Approximate values from a learned model for real and hypothetical materials.

formula  symmetry  method  result
Ce1 Rb2 Te4 U1  P2/m, #10  ML-r2SCAN+rVV10  hole mass 5.2 m_e
Cs2 Cu1 Se6 U2  C2/m, #12  ML-r2SCAN+rVV10  hole mass 3.7 m_e
Ca1 Ge1 O8 V2  P-3, #147  ML-DFT-r2SCAN  hole mass 3.12 m_e
gaspéite (nickelous carbonate)  -  ML-r2SCAN+U  hole mass 2.87 m_e
F4 H1 K5  R-3m, #166  ML-DFT-r2SCAN  hole mass 8.9 m_e
Cl7 Sb1 Zn1  P21/c, #14  ML-r2SCAN+rVV10  hole mass 9.2 m_e
C19H13CoNO5  C2/c  ML-r2SCAN+rVV10  hole mass 16.0 m_e
Ga4 O8 Ra1 Sr1  P1, #1  ML-DFT-r2SCAN  hole mass 7.7 m_e
K3Ag(SO4)2  P-3m1  ML-DFT-r2SCAN  hole mass 6.4 m_e
Ba1 Np2 O7 Rb2  Cc, #9  ML-DFT-r2SCAN  hole mass 7.2 m_e
Ge3 Mg1 N4  P212121, #19  ML-r2SCAN+rVV10  hole mass 1.48 m_e
La4 O15 Si3 Y2  P-1, #2  ML-r2SCAN, averaged at 300 K, over all directions  mean hole mass 6.7 mₑ